To the reader: each result here is what a machine-learned model estimates the named functional would give, not a calculation or measurement. Some random noise has been added.

Q: What is the ML-predicted r2SCAN interfacial segregation energy for substitutional phosphorus at the interface that Si(111) forms with YSb (remark: an idealized interface)? A: -2.1 eV.
For the pairing energy for neutral defects (> 0 is attractive) of F on C's site next to Ta on Si's site in 4H-SiC (P63mc), ML-predicted HSE06 yields 1.39 eV.
Based on ML-predicted HSE06, the binding energy Eb for neutral pair from neutral constituents (energy cost of separating the pair) for Nb_i–W_i in zinc-blende SiGe (F-43m, ordered alloy) is estimated at 1.13 eV.
Applied to the Ir(111)/Nb₂O₅(110) boundary decorated with magnesium at 2.7 atoms per nm² (remark: not checked against measurements), ML-predicted r2SCAN gives the impurity-modified work of separation as 1.6 J/m2.
This section concerns Pd (fcc) on Si(110) with a single zinc atom replacing Si at the interface (remark: an idealized interface), whose interface segregation energy in ML-predicted r2SCAN is -2.0 eV.
